Estimates, from a fitted model

The tabulated ML-estimated lowest direct gap of SrTmCuS3 is 2.24 eV.

The tabulated ML-estimated lowest direct gap of InBi2Se2BrCl4 is 2.38 eV.

The tabulated ML-estimated lowest direct gap of Sn0.95As0.05S (#62) is 0.84 eV.

The tabulated ML-estimated lowest direct gap of Pb0.5Sr0.5Ti0.98Mn0.02O3 is 3.05 eV.